Surrogate-model predictions

Ti(0001)–MoSi-terminated Mo₃Si(001) interface; ML-estimated r2SCAN+rVV10 (remark: this method has passed no lab check, and failed one on pairs that react); work of separation: 4.75 J/m²
B₁₃C₂(011̄2) with a CoGe₂(201) overlayer; ML-estimated r2SCAN+rVV10; work of separation: 3.16 J/m²
Au(111) with a V₃Sb(110) overlayer; ML-estimated r2SCAN+rVV10; work of separation: 4.14 J/m²
SrO(100) with a TcP₃(100) overlayer; ML-estimated r2SCAN+rVV10; work of separation: 0.56 J/m²
PdP₂O₆(010) with a CsF(100) overlayer; ML-estimated r2SCAN+rVV10; work of separation: 0.36 J/m²
BaBiO₃(111) with a Zn₂SnO₄(010) [spinel (110)] overlayer; ML-estimated r2SCAN+rVV10; work of separation: 1.7 J/m²
AlSb(100) with a Tc(101̄0) overlayer; ML-estimated r2SCAN+rVV10 (remark: this method failed a lab check: work of separation); work of separation: 2.98 J/m²
BaCO₃(100) with a Re(101̄0) overlayer; ML-estimated r2SCAN+rVV10 (remark: this method failed a lab check: work of separation); work of separation: 1.08 J/m²
Fm-3m Cu(100) on Cmcm Zr3AlN(010); ML-estimated r2SCAN+rVV10; work of separation: 3.62 J/m²
Ca₃BiN(110) with a BAs(110) overlayer; ML-estimated r2SCAN+rVV10; work of separation: 0.98 J/m²
P-3m1 Sc2C(0001) on I41/amd TbPO4(110); ML-estimated r2SCAN+rVV10 (remark: this method failed a lab check: work of separation); work of separation: 2.05 J/m²
InS(010) with a TaB₂(0001) overlayer; ML-estimated r2SCAN+rVV10 (remark: this method failed a lab check: work of separation); work of separation: 3.41 J/m²
CuS(0001) with a Nb₃B₂(100) overlayer; ML-estimated r2SCAN+rVV10; work of separation: 4 J/m²
trigonal GeO₂(101̄1) with a SrO(100) overlayer; ML-estimated r2SCAN+rVV10; work of separation: 1.53 J/m²
Co₂MnSn(100) with a Ru(0001) overlayer; ML-estimated r2SCAN+rVV10; work of separation: 4.66 J/m²
Im-3m Fe(110) on P42/nmc HfO2(100); ML-estimated r2SCAN+rVV10 (remark: this method failed a lab check: work of separation); work of separation: 1.57 J/m²